PtBaI6 (space group #148); ML-r²SCAN+rVV10; bulk modulus 16.8 GPa
amorphous Ti70Fe30 oxide; ML-r²SCAN+rVV10 (remark: a learned potential made the glass); Young's modulus 116 GPa
KInOS (space group I212121); ML-r²SCAN and HSE06; static permittivity 8.1
hexagonal BeO(11-20)/orthorhombic Sb2Te3(100) stack; ML-r²SCAN+rVV10 with HSE06 band edges; valence offset (film less substrate) -3.53 eV